ML-r2SCAN predicts that Zr5Ga3P (P63/mcm) has an interband ε2 (5 eV) of 10.7.

ML-r2SCAN gives hexagonal N2SW3 (P63/mmc) an interband ε2 (5 eV) of 10.8.

ML-r2SCAN predicts that cubic CoHf2O (Fm-3m) has an interband ε2 (5 eV) of 7.23.

ML-r2SCAN gives Ba3CuBi2O9 (Fm-3m) an interband ε2 (5 eV) of 1.64.